Properties predicted by machine learning for materials that may not exist (not first-principles results):

compound  space group  functional  remark  result
non-crystalline H30Si24N24C22 (mass density 2.007 g cm⁻³)  -  ML-r2SCAN+rVV10  a learned potential made the glass  Young's modulus 102 GPa
non-crystalline (Ga2O3)0.372(MgO)0.45(In2O3)0.178  -  ML-r²SCAN  a learned potential made the glass  static dielectric constant 12.2
amorphous Hf59Si21Al20 oxide  -  ML-r2SCAN+rVV10  a learned potential made the glass  Young's modulus 129 GPa
La3In2FeS8  I41/a, tetragonal  ML-r2SCAN and HSE06  -  static permittivity 20.2
(114) BaFe3Mo9Ir surface  I4mm, tetragonal  ML-r²SCAN  -  work function 3.57 eV
(10-14) molybdenum triboride surface  R-3m, rhombohedral  ML-r2SCAN+rVV10  -  surface energy 3.52 J/m²
(011) Mg3LaO5 surface  Pnma, orthorhombic  ML-r²SCAN  -  ionization potential 5.08 eV
HfO2 with a Ta3Zn overlayer  -  ML-r²SCAN  a learned potential made the glass  unrelaxed work of separation 2.35 J/m²